# Values estimated by a neural network for known or invented materials (not simulated directly)

amorphous Ge28As18Se44S10
functional: ML-r²SCAN+rVV10
remark: a learned potential made the glass
ρ: 4.21 g/cm^3

amorphous Sb63S21Te16
functional: ML-r²SCAN+rVV10
remark: a learned potential made the glass
ρ: 5.50 g/cm^3

amorphous Lu43Hf41Al16 oxide
functional: ML-r²SCAN+rVV10
remark: a learned potential made the glass
ρ: 8.59 g/cm^3

amorphous Si0.89W0.11O0.367N1.162
functional: ML-r²SCAN+rVV10
remark: a learned potential made the glass
ρ: 3.76 g/cm^3

Zr₂₉Ca₇.₇O₅₈.₂N₅.₁ glass
functional: ML-r²SCAN+rVV10
remark: a learned potential made the glass
ρ: 4.97 g/cm^3

amorphous W81Al13Ta6 oxide
functional: ML-r²SCAN+rVV10
remark: a learned potential made the glass
ρ: 5.24 g/cm^3

amorphous 64.9TiO2-17.6Bi2O3-13.5Ga2O3-4.1Sc2O3 (mol%)
functional: ML-r²SCAN+rVV10
remark: a learned potential made the glass
ρ: 5.71 g/cm^3

amorphous Fe29B40Co31
functional: ML-DFT-r2SCAN
remark: a learned potential made the glass
ρ: 7.32 g/cm^3